Properties predicted by machine learning for real and hypothetical materials

* Ca3SnSe4 (space group Pm-3m): ML-r²SCAN electronic dielectric permittivity εel (r2SCAN meta-GGA) 11.1
* Ca4CuI5NCl (space group R-3m): ML-r2SCANh electronic contribution to the dielectric constant 3.93
* Ba3O2F2 (space group #14): ML-HSE06 electronic contribution to the dielectric constant 2.95
* Ag2BeGaF7 (space group Imma): ML-HSE06 electronic contribution to the dielectric constant 2.32
* Ba3Cr2TaO9 (space group #40): ML-PBEsol+U electronic contribution to the dielectric constant 7.70
* SrPdTeO6 (space group #163): ML-HSE06 electronic contribution to the dielectric constant 4.11
* Cu2NiZrO4 (space group #12): ML-HSE06, on the structure from r2SCAN+U electronic contribution to the dielectric constant 5.02
* ZnSb2O6 (space group Pbcn): ML-r²SCAN electronic dielectric permittivity εel (r2SCAN meta-GGA) 4.21
* Cs18Ti4Ga10Rh6O41 (space group #44): ML-r²SCAN electronic dielectric permittivity εel (r2SCAN meta-GGA) 3.74
* Tb3Si2O6Cl5 (space group #12): ML-r²SCAN electronic dielectric permittivity εel (r2SCAN meta-GGA) 3.04
* SrMgIn2O5 (space group Pbam): ML-r²SCAN electronic contribution to the dielectric constant 3.94
* BaCdCl4 (space group #88): ML-r2SCAN and r2SCAN+rVV10 electronic contribution to the dielectric constant 3.01